Estimates, from a fitted model

# ML-estimated formation enthalpy per atom [eV per atom]; ML-estimated thermal conductivity [W/(m K)]
Fe23Ta6 (Fm-3m), -0.11 17
LiClO3, -0.78 1.7
Sr7Mn3O2, -0.92 1.1
KAg9Te5, -0.23 0.21
CaMoH6O7, -1.62 1.8
W2N, -0.18 28
Eu3F7 (Cmmm), -4.13 2.5
LiIr2O4, -1.11 8
TbBrO, -3.27 3.1
La0.97Y0.03CoO2.992, -2.58 4.5
Rb6PbC3S10, -0.80 0.51
Cs2WO4 (C2/m), -2.35 1.1
K3MgMnCl2O5, -2.04 1.5
CrSrSe4, -0.98 1.2
Ce3Ho9PdS20, -2.20 0.9
SrAl2PbO6, -2.69 3.5
OsCo3 (P42/mnm), 0.05 35
CaNi3O4, -1.75 11
SeCdO4 (Cmcm), -1.09 4.0
SrMnS3, -1.39 1.2
Gd2Hg4Te3O12, -1.56 1.0
Ir3As7, -0.52 19
K3Ag(WO4)2, -2.06 1.1
HfBr4, -1.58 0.9